Estimates, from a fitted model

Each compound, then its ML-estimated Debye temperature [kelvin]
TaSiS2 is 335
PdP0.75Zr0.25 (space group Pnma) is 285
Mo0.88Ta0.12 is 430
MgPbRh is 222
GdMnGa3 is 322
Ce4Cu7In8 is 221
La0.94Er0.06Cu0.4Te2 is 211
AuPd2Zr is 264